# Neural-network predictions for possibly hypothetical materials (not first-principles results)

TlMnF3 (Pm-3m)
functional: ML-r²SCAN+U+rVV10 and HSE06
electronic permittivity: 3.0

Ca3HgO4 (Pmn2_1)
functional: ML-HSE06 hybrid DFT
electronic permittivity: 3.5